Estimates, from a fitted model

# ML-estimated average atomic volume [Å³]; ML-estimated Debye temperature Θ_D [kelvin]
C4Co13Er4 | 12.1 396
KLa7O12Sr | 16.7 367
AlBr3Li6N2 | 16.0 346
InLiSi | 20 389
ClH4LiO4Si3 | 13.8 344
BiCaO14Rb3V4 | 17.3 298
Fe2MnPtYb | 16.1 254
Ni5Pt2.25Co0.75 | 12.2 346
AlEu2H6TeBr3 | 20 183
Ce3Cs4Si4 | 37 140
Cs2ZnAgC5N5O5 | 17.7 213
Br9K3W2 [P6_3/mmc] | 31 133
O6Rb2SeTe2 | 19.3 207
CuFGd | 17.0 281
CuIrO3 | 10.4 355
LuZn3 | 17.8 293
NH7NiC5O5Se | 10.3 298
Cs3GaSb2 | 44 114
Ag5CoF15Hf2 [Cmcm] | 13.9 224
Cs3ScSe3 | 39 128
LiAl0.7Fe0.3Si2O6 | 10.9 694
F6RhZr | 15.2 257
Co5H22O26P4 | 8.7 473
TeH6C2NBr3O | 16.3 162